## trigonal KScSe2 (P3m1)
ML-r2SCAN meta-GGA results
average electron effective mass: 0.84 m₀

## triclinic CrC(P2O7)2 (P-1)
ML-r2SCAN+U results
average electron effective mass: 9.5 m₀

## orthorhombic ordered AgIn0.5Al0.5Te2 (Pccn)
ML-r2SCAN+rVV10 results
average electron effective mass: 0.150 m₀

## triclinic Be7HgGe8As4P12 (P1), carriers: electrons
ML-HSE06 with spin-orbit coupling where it matters, over all directions results
average electron effective mass: 0.42 m₀

## orthorhombic UVSe3 (Pnma)
ML-r2SCAN+rVV10 results
average electron effective mass: 3.8 m₀

## trigonal Li2ZrBr6 (P-31m)
ML-r2SCAN+rVV10 results
average electron effective mass: 3.6 m₀

## orthorhombic KHg(OCN)3 (Pnma)
ML-r2SCAN meta-GGA results
average electron effective mass: 2.04 m₀

## orthorhombic CeEu6NpAlO15 (Pnma)
ML-HSE06 with spin-orbit coupling where it matters, over all directions results
average electron effective mass: 12.1 m₀

## orthorhombic YAgSe2 (P222_1)
ML-r2SCAN meta-GGA results
average electron effective mass: 0.73 m₀

## Ca2MgZrS5 (Cmc21)
ML-r2SCAN meta-GGA results
average electron effective mass: 0.68 m₀

## orthorhombic TiAg2SnTe2S4 (P2_12_12)
ML-r2SCAN+rVV10 results
average electron effective mass: 0.63 m₀

## tetragonal FrSr2Tl2F11 (I4/mmm)
ML-r2SCAN+U results
average electron effective mass: 0.73 m₀

## monoclinic KCuPO4·H2O (P2_1/c)
ML-r2SCAN meta-GGA results
average electron effective mass: 20.4 m₀

## monoclinic Ca9Co2Sn5O21 (C2/c)
ML-r2SCAN+U results
average electron effective mass: 0.42 m₀

## monoclinic Ba3Pr2Cu2PtO10 (C2/m)
ML-r2SCAN meta-GGA results
average electron effective mass: 16.4 m₀

## cubic Na6SrBr8 (Fm-3m)
ML-r2SCAN+U+rVV10 results
average electron effective mass: 0.34 m₀